Estimated by a model fitted to DFT

ML-r2SCAN predicts that O migration by the vacancy mechanism in SiC (space group P63mc) (4H, on Si's site, paired with a vacancy of Si, charge -2) has a migration enthalpy of 6.33 eV.
estimated r2SCAN gives interstitial F diffusion in Sc2O3 (space group Ia-3) (bixbyite, charge +1) a migration barrier of 2.27 eV.